ML estimates for possibly hypothetical materials (not first-principles results)

[ML-HSE06 + SOC] Zn0.1875Cd0.5625Mg0.25Te/Hg0.3125Cd0.6875Te on InAs(110) (remark: this method failed a lab check): valence-band offset (Zn₀.₁₈₇₅Cd₀.₅₆₂₅Mg₀.₂₅Te minus Hg₀.₃₁₂₅Cd₀.₆₈₇₅Te) = -0.4 eV
[ML-HSE06 + SOC] interface of Zn₀.₃₁₂₅Hg₀.₆₈₇₅Se with Ga₀.₅₆₂₅In₀.₄₃₇₅P, coherently strained to (001)-oriented InP (remark: this method failed a lab check): valence-band offset (Hg₀.₆₈₇₅Zn₀.₃₁₂₅Se minus In₀.₄₃₇₅Ga₀.₅₆₂₅P) = 0.0 eV
[ML-HSE06 + SOC] interface of Ga₀.₅₆₂₅In₀.₄₃₇₅As with GaP₀.₁₈₇₅As₀.₈₁₂₅, coherently strained to (001)-oriented GaAs (remark: this method failed a lab check): valence-band offset (In₀.₄₃₇₅Ga₀.₅₆₂₅As minus GaAs₀.₈₁₂₅P₀.₁₈₇₅) = 0.2 eV
[ML-HSE06 + SOC] Zn0.1875Cd0.125Mg0.6875S/MgS0.3125Se0.4375Te0.25 on GaAs(001) (remark: this method failed a lab check): valence-band offset (Zn₀.₁₈₇₅Cd₀.₁₂₅Mg₀.₆₈₇₅S minus MgS₀.₃₁₂₅Se₀.₄₃₇₅Te₀.₂₅) = -1.2 eV
[ML-HSE06 + SOC] interface of CdTe₀.₆₈₇₅Se₀.₃₁₂₅ with GaSb₀.₉₃₇₅As₀.₀₆₂₅, coherently strained to (110)-oriented CdSe₀.₆₈₇₅Te₀.₃₁₂₅ (remark: this method failed a lab check): valence-band offset (CdSe₀.₃₁₂₅Te₀.₆₈₇₅ minus GaAs₀.₀₆₂₅Sb₀.₉₃₇₅) = -0.8 eV
[ML-HSE06 + SOC] interface of GaSb₀.₈₁₂₅As₀.₁₈₇₅ with In₀.₈₁₂₅Ga₀.₁₈₇₅As₀.₆₂₅P₀.₃₇₅, coherently strained to (001)-oriented AlAs (remark: this method failed a lab check): valence-band offset (GaAs₀.₁₈₇₅Sb₀.₈₁₂₅ minus In₀.₈₁₂₅Ga₀.₁₈₇₅As₀.₆₂₅P₀.₃₇₅) = 0.9 eV
[ML-HSE06 + SOC] interface of In₀.₇₅Al₀.₀₆₂₅Ga₀.₁₈₇₅P with MgSe₀.₁₈₇₅S₀.₈₁₂₅, coherently strained to (001)-oriented GaP (remark: this method failed a lab check): valence-band offset (In₀.₇₅Al₀.₀₆₂₅Ga₀.₁₈₇₅P minus MgS₀.₈₁₂₅Se₀.₁₈₇₅) = 1.8 eV
[ML-HSE06 + SOC] interface of Hg₀.₂₅Zn₀.₂₅Mg₀.₅Se with In₀.₃₁₂₅Ga₀.₆₈₇₅As₀.₄₃₇₅Sb₀.₅₆₂₅, coherently strained to (001)-oriented InP (remark: this method failed a lab check): valence-band offset (Hg₀.₂₅Zn₀.₂₅Mg₀.₅Se minus In₀.₃₁₂₅Ga₀.₆₈₇₅As₀.₄₃₇₅Sb₀.₅₆₂₅) = -1.6 eV